# Surrogate-model predictions for materials that may not exist (not first-principles results)

We ran ML-r2SCAN on Hf2V3Mn [R-3m] and found that its wavelength (dip in reflectance) is 464 nm.